{"compound": "Be2 Hf1 O6 Zr1", "space_group": "P21/c, no. 14", "method": "ML-r²SCAN", "remark": "without LO-TO splitting", "highest zone-center phonon frequency [cm⁻¹]": 918}
{"compound": "Li1 Os1 Sc2", "space_group": "Fm-3m, no. 225", "method": "ML-r²SCAN", "remark": "without LO-TO splitting", "highest zone-center phonon frequency [cm⁻¹]": 344}
{"compound": "TlSmS2", "space_group": "R-3m", "method": "ML-r2SCAN+rVV10", "remark": "without LO-TO splitting", "highest zone-center phonon frequency [cm⁻¹]": 264}
{"compound": "Ca12 Ge2 O36 Ti1 Zr9", "space_group": "Pm, no. 6", "method": "ML-HSE06", "remark": "without LO-TO splitting", "highest zone-center phonon frequency [cm⁻¹]": 816}
{"compound": "Cs2 O7 P2 Sr1", "space_group": "C2/c, no. 15", "method": "ML-r2SCANh", "remark": "without LO-TO splitting", "highest zone-center phonon frequency [cm⁻¹]": 1164}
{"compound": "Al2 Ca1 Ge1 Pt1 Y1", "space_group": "P21/m, no. 11", "method": "ML-r²SCAN", "remark": "without LO-TO splitting", "highest zone-center phonon frequency [cm⁻¹]": 336}
{"compound": "Gd1 H2 O5 V1", "space_group": "P21, no. 4", "method": "ML-r2SCAN+rVV10", "remark": "without LO-TO splitting", "highest zone-center phonon frequency [cm⁻¹]": 3558}
{"compound": "Cd1 N2 Ti1", "space_group": "R-3m, no. 166", "method": "ML-HSEsol", "remark": "without LO-TO splitting", "highest zone-center phonon frequency [cm⁻¹]": 664}